Crystal  Space group  System  Method  Remark  Result
LiRa2PO2N2  Cmc2_1  phosphorus on the lithium site, growth conditions most conducive to defect formation  ML-r2SCAN with HSE06 band edges  further charges may be stable  formation energy with Fermi level in mid gap 3.33 eV
Hf3Ir2Pd11Pt12  I4/mmm  -  ML-r2SCAN meta-GGA  -  shear modulus 84 GPa
Zn3BeSe4  R3m  Be and Zn on each other's sites, charge: 0  ML-r2SCAN meta-GGA  -  energy to exchange two nearby atoms -0.17 eV
Zr5Te4(110)/hexagonal CdS(10-10) Schottky contact  -  -  ML-r2SCAN+rVV10 with HSE06 band edges  this method failed a lab check  electron barrier 0.09 eV
double-layer NiAgP2Se6  -  -  ML-r2SCAN+rVV10  this method failed a lab check  work of separation 0.281 J/m²
C24H16CoPd10Se2  P-1  -  ML-HSE06 hybrid DFT  -  predicted band gap 0.94 eV
(10-11)-oriented Sc8NSe3S3 surface  R-3m  -  ML-r2SCAN meta-GGA  -  surface energy 0.98 J/m2
a-Si-C-N (19 at.% C and 10 at.% N, balance Si, 1.877 g/cm3)  -  -  ML-r2SCAN+rVV10  a learned potential made the glass  formation energy 0.25 eV/atom
a-Ag0.18Si0.34Se0.48  -  -  ML-r2SCAN+rVV10  a learned potential made the glass  formation energy -0.17 eV/atom
PrMoO4Cl  P2_1/c  -  ML-r2SCAN meta-GGA  -  hole mass 1.81 m_e
Ba6IrO  P-31m  -  ML-r2SCAN+rVV10  -  bulk modulus 11.9 GPa
Mg2PbF8  C2/m  -  ML-r2SCAN+U+rVV10  -  shear modulus 34.1 GPa
P42/mnm MoO2(100) on P-4m2 InGaP2(100) [zincblende (110)]  -  -  ML-r2SCAN+rVV10 with HSE06 band edges  this method failed a lab check  electron barrier 1.15 eV
Ca4Ho2Er2PtAu4  C2/m  -  ML-r2SCAN meta-GGA  -  energy of formation -0.79 eV/atom
a-Zn0.63Si0.37O1.37  -  -  ML-r2SCAN meta-GGA  a learned potential made the glass  formation energy -2.35 eV/atom
Zr2IrGa  P2_1/m  -  ML-r2SCAN meta-GGA  -  predicted band gap 0.00 eV
Ba2CaGe4B2O14  I-42m  -  ML-r2SCAN meta-GGA  -  energy of formation -2.46 eV/atom
KI3  Pnma  -  ML-r2SCAN and r2SCAN+rVV10  -  electronic permittivity 4.57
LiGdZn6Ga8Al8O32  P1  -  ML-r2SCAN meta-GGA  -  predicted band gap 3.55 eV
Mn5Zr3  Cmmm  -  ML-r2SCAN meta-GGA  -  plasma frequency 2.69 eV
GdTaO4(001) deposited on KLaTe2(10-14)  -  -  ML-r2SCAN+rVV10 with HSE06 band edges  4f levels left out  valence offset (film less substrate) -3.45 eV
Zr2Ge3PtO12  C2/m  O vacancy  ML-r2SCAN+rVV10 with HSE06 band edges  further charges may be stable  transition level above valence band (+1/0) 1.73 eV
Sr2CeVO6  C2/m  -  ML-HSE06 hybrid DFT  -  predicted band gap 1.89 eV
BaMg2SnGe  P2/m  -  ML-r2SCAN meta-GGA  -  energy of formation -0.53 eV/atom